# Approximate values from a learned model for real and hypothetical materials

formula & symmetry & case & method & remark & result \\
\hline
MgTe & P63/mmc & interstitial Sr, in the growth that favours it most & ML-r2SCAN+rVV10 with HSE06 band edges & further charges may be stable & formation energy ΔE$_f$ with the Fermi level at the center of the bandgap 2.32 eV \\
In$_4$GeS$_4$ & Pa$\bar{3}$ & O$_{i}$ defect & an ML model of the study of a defect (r2SCAN, against HSE06's band edges) & further charges may be stable & defect formation energy at mid-gap under the most favorable growth conditions 1.54 eV \\
BaLa$_2$PtO$_5$ & P4/mbm & F$_{O}$ defect, under the most favorable growth conditions for the defect & ML-r2SCAN with HSE06 band edges & further charges may be stable & formation energy ΔE$_f$ with the Fermi level at the center of the bandgap 1.12 eV \\
PdS & P4$_2$/m & As$_{i}$ defect, under the most favorable growth conditions for the defect & ML-r2SCAN with HSE06 band edges & further charges may be stable & formation energy ΔE$_f$ with the Fermi level at the center of the bandgap 1.29 eV \\